{"formula": "K0.5Na0.5Ta0.25Nb0.75O3–BiGaO3 heterointerface, (001) orientation, at the in-plane lattice constant of SrZrO3", "xc": "an ML model of a dielectric-dependent hybrid with spin–orbit coupling", "remark": "this method failed a lab check", "valence band discontinuity ΔEv (positive if higher in K0.5Na0.5Ta0.25Nb0.75O3) [eV]": -0.46}